According to ML-r²SCAN, Mg₉Pt₄Y₁₁ (Cmmm) has a bulk modulus of 57 GPa.

According to ML-r²SCAN, BaGePdSn₂ (P-42₁m) has a bulk modulus of 62 GPa.

According to ML-r2SCAN+U, Cs₃FeMo₂Pt₂₄S₆ (P-3) has a bulk modulus of 66 GPa.

According to ML-r2SCAN+U, Cs3CrO4 (C2) has a bulk modulus of 26.0 GPa.

According to ML-r2SCAN+U, Sr6Nb2V2FeO16 (P21/c) has a bulk modulus of 163 GPa.

At the ML-r²SCAN level, In₄IrScZn (P4/mmm) shows a bulk modulus of 91 GPa.

At the ML-GGA-PBEsol level, C₃Cr₂Nb₂ (R-3m) shows a bulk modulus of 258 GPa.

At the ML-r²SCAN level, Mg6IrAg5 (Immm) shows a bulk modulus of 80 GPa.

At the ML-r²SCAN level, CeO₈Zr₃ (I-42m) shows a bulk modulus of 190 GPa.

According to ML-r²SCAN, AlLaO₆Te (P312) has a bulk modulus of 150 GPa.

At the ML-r²SCAN level, Lu5Sc2Ta5N11 (P4/mmm) shows a bulk modulus of 242 GPa.

According to ML-r2SCAN+rVV10, InGaAsP (R3m) has a bulk modulus of 71 GPa.